# A fitted model's guesses for materials that may not exist

At the ML-r2SCAN with HSE06 band edges level, Al replacing Hf (Al_Hf) in Hf3SnO8 in P2 (at the chemical potential limit most favorable to the defect) (remark: further charges may be stable) shows a formation energy with the Fermi level at midgap of 1.03 eV. At the ML-r2SCAN+rVV10 with HSE06 band edges level, In on the Li site (In_Li) in K2LiInSb2 in Cmce (at the chemical potential limit most favorable to the defect) (remark: further charges may be stable) shows a formation energy with the Fermi level at midgap of 0.74 eV. According to ML-r2SCAN with HSE06 band edges, an Y vacancy (V_Y) in Y2S3O12 in P21/c (at the chemical potential limit most favorable to the defect) (remark: further charges may be stable) has a formation energy with the Fermi level at midgap of 0.65 eV. According to ML-r2SCAN with HSE06 band edges, Bi replacing Cd (Bi_Cd) in Rb2CdO2 in Pbcn (at the chemical potential limit most favorable to the defect) (remark: further charges may be stable) has a formation energy with the Fermi level at midgap of 0.14 eV. At the ML-r2SCAN with HSE06 band edges level, a Ba vacancy (V_Ba) in BaSc2Hf3O10 in P21/m (at the chemical potential limit most favorable to the defect) (remark: further charges may be stable) shows a formation energy with the Fermi level at midgap of 0.19 eV. According to ML-r2SCAN with HSE06 band edges, F replacing S (F_S) in argyrodite Ag8GeS6 (at the chemical potential limit most favorable to the defect) (remark: further charges may be stable) has a formation energy with the Fermi level at midgap of 0.49 eV. According to ML-r2SCAN with HSE06 band edges, a Si vacancy (V_Si) in CsAlSi3O8 in P-1 (at the chemical potential limit most favorable to the defect) (remark: further charges may be stable) has a formation energy with the Fermi level at midgap of 5.74 eV. At the ML-r2SCAN with HSE06 band edges level, a N self-interstitial (N_i) in CaThN2 in R-3m (at the chemical potential limit most favorable to the defect) (remark: further charges may be stable) shows a formation energy with the Fermi level at midgap of 2.39 eV.